According to ML-DFT-r2SCAN, TaMnV5Cr3 (space group P-3m1) has a highest plasma frequency of 4.31 eV.
At the ML-DFT-r2SCAN level, Ti2FePd14Au3 (space group P4/mmm) shows a highest plasma frequency of 3.96 eV.